ML-r2SCAN+rVV10 gives Rh(111) on Ni2Si(101) (Co2Si structure) (remark: this method failed a lab check) a work of separation (WoS) of 4.51 J/m2.
ML-r²SCAN predicts that the a-SiO<sub>2</sub>/a-HfO<sub>2</sub> heterostructure with a ternary oxide interlayer of 75 cation% Pm and 25 cation% In (remark: a learned potential made the glass; this method failed a lab check; the HfO2 is largely crystalline) has a ΔV<sub>th</sub> of -0.462 V.
ML-r2SCAN+U gives Fe6SiNi4SO17 [Cmmm] a hole effective mass m<sub>p</sub>* of 5.9 m_e.
ML-HSE06+D3 gives monoclinic Cd<sub>2</sub>HgSiSe<sub>3</sub>S [Cm] a heat of formation of -0.49 eV per atom.
ML-r²SCAN predicts that TiOs in contact with GaSb(110) has an interface energy E<sub>int</sub> of 1.10 J/m2.
an ML model of a learned potential predicts that amorphous Si<sub>0.79</sub>Ti<sub>0.12</sub>Y<sub>0.09</sub>O<sub>1.955</sub> has a density of 2.49 g/cm3.
ML-HSE gives rhombohedral Ni<sub>3</sub>Ti<sub>3</sub>S<sub>8</sub> [R-3m] an estimated electronic band gap of 0.00 eV.
ML-r2SCAN+rVV10 gives monolayer PdSe2 on Sn(100) an energy per unit area to separate the interface into unrelaxed slabs of 0.55 J/m2.
ML-r²SCAN gives tetragonal Pt<sub>5</sub>Ag<sub>4</sub>Au [P4/mmm] a bulk elastic modulus of 181 GPa.
ML-HSE gives Cs2K4Ca9Te8Se4 [Pc] an electronic contribution to the dielectric constant of 4.29.
ML-r2SCAN+rVV10 with HSE06 band edges predicts that Pm-3m SmRh(110)/P-3m1 HfS<sub>2</sub>(0001) (remark: this method failed a lab check; 4f levels left out) has a Schottky barrier to the conduction band of 0.20 eV.
ML-r2SCAN with HSE06's shift predicts that amorphous As<sub>30</sub>Sb<sub>15</sub>Te<sub>55</sub> (remark: a learned potential made the glass; this method failed a lab check) has an estimated Tauc band gap of 0.65 eV.
ML-r2SCAN+U predicts that monoclinic HfTi<sub>2</sub>O<sub>5</sub> [C2/c] (remark: without LO-TO splitting) has a highest Γ-point phonon frequency of 746 cm-1.
ML-r²SCAN gives the V<sub>Zr</sub><sup>0</sup> defect in hexagonal Sr<sub>2</sub>Nd<sub>9</sub>Lu<sub>3</sub>Zr<sub>3</sub>Au<sub>3</sub> [P6/mmm] (Zr-rich limit) an E<sub>f</sub> of 1.44 eV.
ML-r2SCAN with hybrid band edges gives an a-Tm<sub>0.7</sub>Ge<sub>0.3</sub>O<sub>2</sub> gate dielectric on Si (remark: a learned potential made the glass; this method failed a lab check; 4f levels left out) a conduction-edge offset (Tm<sub>0.7</sub>Ge<sub>0.3</sub>O<sub>2</sub> minus Si) of 1.35 eV.
ML-r²SCAN predicts that the a-SiO<sub>2</sub>/a-HfO<sub>2</sub> heterostructure with a ternary oxide interlayer of 75 cation% Cs and 25 cation% Po (remark: a learned potential made the glass; this method failed a lab check; the HfO2 is largely crystalline) has a ΔV<sub>th</sub> of -1.936 V.